Machine-learning estimates, not calculations

{"formula": "La(111)/orthorhombic perovskite-structured CaZrO3(001) interface", "xc": "ML-predicted r²SCAN+rVV10", "remark": "this method failed a lab check: a work of adhesion's change between two substrates", "work of separation [J/m²]": 1.39}
{"formula": "Cmcm V2B3(010) on Fm-3m Mg2Si(110)", "xc": "ML-predicted r²SCAN+rVV10", "remark": "this method failed a lab check: work of separation", "work of separation [J/m²]": 2.66}
{"formula": "P-3m1 Ni2In3(10-10) on Pnma BaCu2Se2(100)", "xc": "ML-predicted r²SCAN+rVV10", "remark": "this method failed a lab check: work of separation", "work of separation [J/m²]": 2.01}
{"formula": "film of Nb3B2(100) on HfMo2(111)", "xc": "ML-predicted r²SCAN+rVV10", "work of separation [J/m²]": 5.12}
{"formula": "film of IrO2(101) on Zr3Si(100)", "xc": "ML-predicted r²SCAN+rVV10", "work of separation [J/m²]": 5.67}
{"formula": "I-4 Ni3P(100) on Fm-3m TiN(100)", "xc": "ML-predicted r²SCAN+rVV10", "work of separation [J/m²]": 2.61}
{"formula": "film of ZrSe2(0001) on Y3TaO7(110)", "xc": "ML-predicted r²SCAN+rVV10", "work of separation [J/m²]": 0.49}
{"formula": "P4/mbm Nb3B2(110) on Pm-3m SrHg(110)", "xc": "ML-predicted r²SCAN+rVV10", "work of separation [J/m²]": 2.25}
{"formula": "Pm-3m Cu3Au(111) on Fm-3m Ag(111)", "xc": "ML-predicted r²SCAN+rVV10", "work of separation [J/m²]": 2.44}
{"formula": "film of Pd3S(111) on BaNb4O6(001)", "xc": "ML-predicted r²SCAN+rVV10", "work of separation [J/m²]": 1.5}
{"formula": "La(111)/Nb-terminated aluminium diboride-structured NbB2(0001) interface", "xc": "ML-predicted r²SCAN+rVV10", "remark": "this method has passed no lab check, and failed one on pairs that react", "work of separation [J/m²]": 3.07}
{"formula": "Be(0001) on Al2SiO5(101) (andalusite structure)", "xc": "ML-predicted r²SCAN+rVV10", "remark": "this method failed a lab check: a work of adhesion's change between two substrates", "work of separation [J/m²]": 1.04}
{"formula": "film of NbAu2(11-20) on Cs2S3(110)", "xc": "ML-predicted r²SCAN+rVV10", "remark": "this method failed a lab check: work of separation", "work of separation [J/m²]": 1.15}
{"formula": "film of NbSi2(0001) on Pt3Si(11-1)", "xc": "ML-predicted r²SCAN+rVV10", "work of separation [J/m²]": 3.94}
{"formula": "P4/mmm NbIr(101) on P-3m1 SnS2(0001)", "xc": "ML-predicted r²SCAN+rVV10", "remark": "this method failed a lab check: work of separation", "work of separation [J/m²]": 2.51}
{"formula": "film of CoGe2(110) on 4H SiC(0001)A", "xc": "ML-predicted r²SCAN+rVV10", "remark": "this method failed a lab check: work of separation", "work of separation [J/m²]": 3.94}
{"formula": "Fddd TiGe2(111) on P-31c Ti3O(10-10)", "xc": "ML-predicted r²SCAN+rVV10", "work of separation [J/m²]": 3.25}
{"formula": "Fm-3m Al(100) on Im-3m Mo(100)", "xc": "ML-predicted r²SCAN+rVV10", "work of separation [J/m²]": 4.69}
{"formula": "film of V3Sb(110) on LaPd3(100)", "xc": "ML-predicted r²SCAN+rVV10", "work of separation [J/m²]": 4.56}
{"formula": "film of Au(100) on GaAs(110)", "xc": "ML-predicted r²SCAN+rVV10", "remark": "this method failed a lab check: work of separation", "work of separation [J/m²]": 1.41}
{"formula": "P63/mmc Mg(0001) on Pm-3m NbIr3(100)", "xc": "ML-predicted r²SCAN+rVV10", "work of separation [J/m²]": 4.04}
{"formula": "film of PtIn2(111) on CaF2(111)", "xc": "ML-predicted r²SCAN+rVV10", "remark": "this method failed a lab check: work of separation", "work of separation [J/m²]": 0.33}
{"formula": "film of Nb(110) on monoclinic MoO2(10-1)", "xc": "ML-predicted r²SCAN+rVV10", "work of separation [J/m²]": 3.55}
{"formula": "film of Cu3Al(001) on AlB2(10-11)", "xc": "ML-predicted r²SCAN+rVV10", "work of separation [J/m²]": 2.6}
{"formula": "film of GeAsSe(001) on NaH(100)", "xc": "ML-predicted r²SCAN+rVV10", "work of separation [J/m²]": 0.26}
{"formula": "film of NbPd3(001) on Cu2ZnGeSe4(001)", "xc": "ML-predicted r²SCAN+rVV10", "remark": "this method failed a lab check: work of separation", "work of separation [J/m²]": 2.25}
{"formula": "Cmcm ZrSi2(001) on Pm-3m TiTc(110)", "xc": "ML-predicted r²SCAN+rVV10", "work of separation [J/m²]": 4.05}
{"formula": "P4/mmm CuAu(101) on P-62m TaN(10-10)", "xc": "ML-predicted r²SCAN+rVV10", "work of separation [J/m²]": 2.94}
{"formula": "I4/mcm Ta5Si3(110) on I4/mmm VNi3(101)", "xc": "ML-predicted r²SCAN+rVV10", "work of separation [J/m²]": 5.33}
{"formula": "film of CdTe(110) on rhombohedral LaAlO3(10-14)", "xc": "ML-predicted r²SCAN+rVV10", "work of separation [J/m²]": 0.52}
{"formula": "film of BeTe(100) on LaScO3(100)", "xc": "ML-predicted r²SCAN+rVV10", "work of separation [J/m²]": 1.59}
{"formula": "film of Cu2HgSiTe4(110) on GaF3(10-14)", "xc": "ML-predicted r²SCAN+rVV10", "work of separation [J/m²]": 0.47}